Estimated by a model fitted to DFT

surrogate r2SCAN+rVV10 gives a Ra(110)/rhombohedral LaAlO3(11-20) junction (remark: this method failed a lab check: work of separation) a work of separation (WoS) of 0.9 J m-2.

surrogate r2SCAN+rVV10 predicts that a Zr5Te6(11-20)/Th(100) junction has a work of separation (WoS) of 2 J m-2.

surrogate r2SCAN+rVV10 predicts that a TiSe(10-10)/Pd5B2(100) junction has a work of separation (WoS) of 1.9 J m-2.

surrogate r2SCAN+rVV10 predicts that a TiSi2(001) [Fddd]/Ho(0001) junction has a work of separation (WoS) of 3.1 J m-2.

surrogate r2SCAN+rVV10 gives a MgAg(100)/In(110) junction a work of separation (WoS) of 1.8 J m-2.

surrogate r2SCAN+rVV10 gives a ZrMo2(111)/VIr3(100) junction a work of separation (WoS) of 6.2 J m-2.

surrogate r2SCAN+rVV10 predicts that Pm-3m ScPt3(111) on Pm-3m LaMg(100) has a work of separation (WoS) of 3.3 J m-2.

surrogate r2SCAN+rVV10 predicts that Im-3m Fe(110) on P6/mmm AlB2(10-11) has a work of separation (WoS) of 4.5 J m-2.

surrogate r2SCAN+rVV10 gives an Al(111)/SrTiO3(110) junction (remark: this method failed a lab check: work of separation) a work of separation (WoS) of 1.1 J m-2.

surrogate r2SCAN+rVV10 gives a WB(001)/Ni2Ge(001) junction a work of separation (WoS) of 4.2 J m-2.

surrogate r2SCAN+rVV10 predicts that a TiSi2(001) [Fddd]/NbB2(0001) junction has a work of separation (WoS) of 4.8 J m-2.

surrogate r2SCAN+rVV10 predicts that a tetragonal HfO2(101)/SrY2O4(001) junction has a work of separation (WoS) of 1.8 J m-2.

surrogate r2SCAN+rVV10 predicts that a HfB12(110)/Bi4Si3O12(110) junction (remark: this method failed a lab check: work of separation) has a work of separation (WoS) of 1.6 J m-2.

surrogate r2SCAN+rVV10 gives a TaB2(0001)/PdGe(011) junction a work of separation (WoS) of 3.4 J m-2.

surrogate r2SCAN+rVV10 gives Pm-3m LaCd(100) on Pm-3m HoTl(100) a work of separation (WoS) of 2.5 J m-2.

surrogate r2SCAN+rVV10 predicts that R-3m Sb(0001) on P-3m1 Hf2N2S(0001) (remark: this method failed a lab check: work of separation) has a work of separation (WoS) of 0.4 J m-2.